Estimates for ideal, clean interfaces

- Imm2 Cu2SnTe3(010) on Fm-3m YSe(100): ML-r²SCAN+rVV10 work of separation W_sep 1.07 J/m2
- Dy(0001)/YNiSb(110) stack: ML-r²SCAN+rVV10 (remark: this method failed a lab check: work of separation) work of separation W_sep 2.29 J/m2
- LaGa₂(0001)/hexagonal NbN(10-10) stack: ML-r²SCAN+rVV10 work of separation W_sep 2.88 J/m2
- hexagonal MoS₂(0001)/MgPSe₃(0001) stack: ML-r²SCAN+rVV10 work of separation W_sep 0.27 J/m2